# ML estimates for known or invented materials (not first-principles results)

orthorhombic Mg2NiN2 in No. 71, at 300 K | ML-r²SCAN+U | heat-capacity-weighted anharmonic phonon linewidth as a percentage of frequency 0.99
Si(SO3)2 in P2, at 300 K | ML-r²SCAN+U | heat-capacity-weighted anharmonic phonon linewidth as a percentage of frequency 1.62
tetragonal CdAmTiSbO7 in No. 88, at 300 K | ML-DFT-r2SCAN | heat-capacity-weighted anharmonic phonon linewidth as a percentage of frequency 2.81
trigonal SrTiTeO6 in No. 149, at 300 K | ML-DFT-r2SCAN | heat-capacity-weighted anharmonic phonon linewidth as a percentage of frequency 1.66
Pb3Cu8ZnO8 in P2/c, at 300 K | ML-r²SCAN+U | heat-capacity-weighted anharmonic phonon linewidth as a percentage of frequency 3.46
monoclinic SmLu3S6 in No. 11, at 300 K | ML-DFT-r2SCAN | heat-capacity-weighted anharmonic phonon linewidth as a percentage of frequency 1.67
trigonal Al2Cu2AgBiS6 in No. 143, at 300 K | ML-DFT-r2SCAN | heat-capacity-weighted anharmonic phonon linewidth as a percentage of frequency 5.49
VSiO4 in Cmcm, at 300 K | ML-r²SCAN+U | heat-capacity-weighted anharmonic phonon linewidth as a percentage of frequency 1.04
cubic Ra2TiSnO6 in No. 225, at 300 K | ML-DFT-r2SCAN | heat-capacity-weighted anharmonic phonon linewidth as a percentage of frequency 2.14
monoclinic Ce5Mn2Nb2C2O20 in No. 14, at 300 K | ML-r²SCAN+U | heat-capacity-weighted anharmonic phonon linewidth as a percentage of frequency 3.37
orthorhombic SrPdS2 in No. 52, at 300 K | ML-r²SCAN+rVV10 | heat-capacity-weighted anharmonic phonon linewidth as a percentage of frequency 1.82
ScCrF6 in R-3, at 300 K | ML-DFT-r2SCAN | heat-capacity-weighted anharmonic phonon linewidth as a percentage of frequency 2.36
monoclinic Ba2CoBiN in No. 11, at 300 K | ML-r²SCAN+rVV10 | heat-capacity-weighted anharmonic phonon linewidth as a percentage of frequency 1.98
tetragonal cadmium orthogermanate in No. 121, at 300 K | ML-DFT-r2SCAN | heat-capacity-weighted anharmonic phonon linewidth as a percentage of frequency 2.31
triclinic In2SnO5 in No. 2, at 300 K | ML-r²SCAN+rVV10 | heat-capacity-weighted anharmonic phonon linewidth as a percentage of frequency 1.97
rhombohedral Si3BC3N in No. 160, at 300 K | ML-DFT-r2SCAN | heat-capacity-weighted anharmonic phonon linewidth as a percentage of frequency 0.13
PdPS3 in R-3, at 300 K | ML-r²SCAN+rVV10 | heat-capacity-weighted anharmonic phonon linewidth as a percentage of frequency 1.41
KBa3Cr2Ge2O12 in P21, at 300 K | ML-DFT-r2SCAN | heat-capacity-weighted anharmonic phonon linewidth as a percentage of frequency 3.91
trigonal BiGaTeO6 in No. 163, at 300 K | ML-DFT-r2SCAN | heat-capacity-weighted anharmonic phonon linewidth as a percentage of frequency 1.53
cubic Ba3La2Sn3O12 in No. 230, at 300 K | ML-DFT-r2SCAN | heat-capacity-weighted anharmonic phonon linewidth as a percentage of frequency 2.38
orthorhombic RbLaSrTe3 in No. 63, at 300 K | ML-r²SCAN+rVV10 | heat-capacity-weighted anharmonic phonon linewidth as a percentage of frequency 2.13
rhombohedral InCr2TaO6 in No. 146, at 300 K | ML-r²SCAN+U | heat-capacity-weighted anharmonic phonon linewidth as a percentage of frequency 1.71
BaCa2OS2 in Pmmn, at 300 K | ML-DFT-r2SCAN | heat-capacity-weighted anharmonic phonon linewidth as a percentage of frequency 2.36
monoclinic KFeCrF6 in No. 15, at 300 K | ML-r²SCAN+U | heat-capacity-weighted anharmonic phonon linewidth as a percentage of frequency 4.67